Learned estimates of DFT results (not simulated directly)

NbCoGa2 in Cmcm, #63, Co and Ga on each other's sites, charge: 0 by ML-r²SCAN → energy to exchange two nearby atoms 0.93 eV